Learned estimates of DFT results for materials that may not exist (not calculations):

At the ML-r²SCAN level, PtAg24Sn7 (Imm2) shows an unscreened plasma frequency of 4.98 eV.

At the ML-r²SCAN level, SrPd5P2 (Immm) shows an unscreened plasma frequency of 3.37 eV.

At the ML-r²SCAN level, Al12TcBIrPd3 (I4mm) shows an unscreened plasma frequency of 3.66 eV.

According to ML-r²SCAN, FeTcAs16W6 (P-6m2) has an unscreened plasma frequency of 1.67 eV.

According to ML-r²SCAN, Cd5In5Ir2Ru3 (F-43m) has an unscreened plasma frequency of 2.90 eV.

At the ML-r²SCAN level, Fe10SiIr2Pt (F-43m) shows an unscreened plasma frequency of 3.80 eV.

At the ML-r²SCAN level, La6Sc40Co5Pd4 (Immm) shows an unscreened plasma frequency of 1.28 eV.

According to ML-r²SCAN, Ga4NiPd7Au24 (I4mm) has an unscreened plasma frequency of 4.89 eV.